According to ML-r²SCAN with HSE06 band edges, antisite lithium on the antimony sublattice (LiSb) in rhombohedral LiSbO3 (R3c, #161) (in the growth that favours it most) (remark: further charges may be stable) has a formation energy in the -1 charge state with the Fermi level at the valence band maximum of 8.11 eV.
According to ML-r²SCAN, orthorhombic SrCr5Zn3 (Cmcm, #63) has an atomic volume of 17.4 Å3/atom.
At the ML-r²SCAN level, tetragonal PRh2GaB (P4/mmm, #123) shows a Debye temperature of 361 K.
At the ML-r²SCAN level, orthorhombic Mg14AlSb (Amm2, #38) shows an intensity reflection coefficient at 633 nm of 86.5 %.
According to ML-r²SCAN shifted to the HSE06 gap, trigonal EuSnTaO6 (P312, #149) has an optical absorption edge at 1 μm⁻¹ (direct transitions only) of 3.37 eV.
According to ML-r²SCAN, monoclinic Au3Hg7 (C2/m, #12) has an intensity reflection coefficient at 650 nm of 72.5 %.
According to ML-r²SCAN, monoclinic Mn5Se7 (C2/m, #12) has a maximum plasma energy ħω_p of 2.40 eV.
According to ML-r²SCAN+rVV10, trigonal Pt3Sb4Se2 (P31m, #157) has an elastic modulus (E) of 68 GPa.
According to ML-r²SCAN+rVV10 shifted to the HSE06 gap, orthorhombic K4Bi2SeS10 (Pca21, #29) has a refractive index nc at 589 nm of 2.81.
At the ML-r²SCAN+rVV10 level, orthorhombic YAlC (Cmcm, #63) shows a vibrational contribution to the free energy at 100 K of 58.8 meV/atom.
At the ML-r²SCAN level, Ba2Pd6InB (R-3m) shows an average sound velocity of 1.96 km s⁻¹.
At the ML-r²SCAN level, monoclinic Sm2Ge2O7 (C2/m, #12) shows a largest ωLO among the polar modes of 932 1/cm.